Task: estimate the ML-r2SCAN+rVV10 with HSE06 band edges result for AlB2-type YSi$_2$(10$\bar{1}$1) on rhombohedral CaGa$_2$As$_2$(10$\bar{1}$4) (remark: this method failed a lab check).
Answer: electron barrier 0.86 eV

Q: What does ML-r2SCAN+rVV10 with HSE06 band edges give for fcc Al(100) on rhombohedral Ag$_3$AsSe$_3$(11$\bar{2}$0) (remark: this method failed a lab check)?
A: The electron barrier is 0.90 eV.

Task: estimate the ML-r2SCAN+rVV10 with HSE06 band edges result for hexagonal NbSe$_2$(0001) on rhombohedral Bi$_2$GeTe$_4$(0001) (remark: this method failed a lab check).
Answer: electron barrier 0.34 eV

Q: What does ML-r2SCAN+rVV10 with HSE06 band edges give for monoclinic Pd$_7$Se$_2$(001) on tetragonal Sr$_2$TiO$_4$(001) (remark: this method failed a lab check)?
A: The electron barrier is 1.10 eV.